Compound	Symmetry	Method	Estimated band gap Eg [eV]
SrLa₂Pd₃S₄	P-1	ML-DD-r2SCANH with spin-orbit coupling	1.6
RbLiLa₂S₄	Cmcm	ML-HSE06	2.8
RaCaCu₄P₂Au₃	Cm	ML-HSE06	0.0
C₂₁H₁₅BrOS	P-1	ML-HSE06	3.2
Ta3V9Zn6Cr2O42	P4/n	ML-DD-RSH-CAM with spin-orbit coupling	4.3
Mg2Si5O12	I222	an ML model of an optimally tuned hybrid with spin-orbit coupling	9.3
Zr₁₂In₇Fe₂Au	P4/mmm	ML-HSE06	0.0
CuTaF₈	P1	ML-HSE06	3.5
Cs₂Ba₂MgH₈	Ibam	ML-QSGW	5.2
MgZnBeO3	P6322	an ML model of an optimally tuned hybrid	5.8
ordered HgSe₀.₇₅Te₀.₂₅	Pmn2₁	ML-HSE06	0.0
Li3IBr2	P4/nmm	ML-HSE06 with spin-orbit coupling	5.4
BaBeZn₂O₄	I-42m	ML-HSE06	3.6
Pb₄SnSe₅	R-3m	ML-HSE06	0.4
Na2BaCu2Mo3O12	I41/acd	ML-HSE06	2.5
C₃₂H₂₄N₂O₁₄Bi₂	P-1	ML-HSE06	3.8
Sr₂SnSiAs₄	I-4	ML-QSGW	1.8
Cs₈Re₂I₁₂BrCl₃	P-1	ML-HSE06	2.3
CsKAgF₆	Cc	ML-HSE06	2.1
BaMo(NiO₃)₂	P-1	ML-HSE06	3.4
CdNb₂O₆	P-31m	ML-HSE06	4.5
SrPbHg₂F₈	I-4m2	ML-HSE06	3.8
AgRa4O6F	C2	ML-GW (G₀W₀@r2SCAN)	3.0
AlSeI	C2/m	ML-HSE06	3.1